Zn10Co3Ge5Ru2 [Fm-3m] by ML-r²SCAN -> maximum spin moment within an atomic sphere 0.78 Bohr magnetons
YMg5Rh2 [Immm] by ML-r²SCAN -> longitudinal sound velocity vL 4.83 km/s